A fitted model's guesses for possibly hypothetical materials:

Compound; Symmetry; Method; Result
VB/β-Ga2O3(100) metal-semiconductor junction; -; ML-DFT (r2SCAN); interface energy E_int 1.19 J/m^2
Rb2Tl3InBr6F6; C2; ML-r²SCAN+rVV10; effective mass of holes 3.4 m_0